These calculated values have been blurred a little, so none is exact

{"formula": "m-HfO2", "case": "Nb_Hf-F_i pair", "xc": "approximate HSE06", "remark": "Nb_Hf–F_i can rearrange into a lower defect; F_i can rearrange into a lower defect", "binding energy with the Fermi level at mid-gap [eV]": -0.08}
{"formula": "zinc-blende CdTe", "case": "Ag on Cd's site next to Cl on Te's site", "xc": "approximate HSE06", "equilibrium binding energy at the valence band's top [eV]": 0.1}
{"formula": "4H-SiC", "sg": "P63mc", "case": "germanium replacing a silicon atom next to a carbon vacancy", "xc": "approximate HSE06", "pair binding energy for a Fermi level at the valence band's top [eV]": 0.33}
{"formula": "silicon", "case": "C on Si's site next to S on Si's site", "xc": "approximate HSE06", "pair binding energy at total charge 0 [eV]": 1.41}